Learned estimates of DFT results for real and hypothetical materials

[an ML model of a dielectric-dependent hybrid + spin-orbit coupling] junction between Sr0.5Pb0.5Hf0.25Sn0.75O3 and BaSnxTi1−xO3 (x = 0.25), (001) orientation, at the in-plane lattice constant of PbZr0.25Ti0.75O3 (remark: this method failed a lab check): electron barrier from the first layer into the second = -1.33 eV
[an ML model of the study of a defect (r²SCAN, against HSE06's band edges)] Al2GeO5 in C2/c, missing O atom (remark: further charges may be stable): defect's formation energy in mid-gap, under the growth that favours it = 2.33 eV
[ML-HSE06] Sr3SnO in P6_3/mmc: predicted band gap = 0.77 eV
[ML-HSE06 + spin-orbit coupling] junction between AlAs1−xSbx (x = 0.8125) and In0.9375Ga0.0625As0.8125Sb0.1875, (001) orientation, at the in-plane lattice constant of GaSb (remark: this method failed a lab check): hole barrier from the first layer into the second = -0.08 eV
[ML-r²SCAN+rVV10] SrCON2H4Cl2 in P-1: mean electron effective mass = 0.57 m_e
[ML-r2SCAN] Zr10MnSb5 in I422: shear modulus = 60 GPa
[ML-r2SCAN] Cr in Im-3m, yttrium dissolved at low concentration: heat of solution from its element = 3.23 eV
[ML-r²SCAN+U] Ra2CoCuO6 in P6_3/mmc: bulk modulus = 91 GPa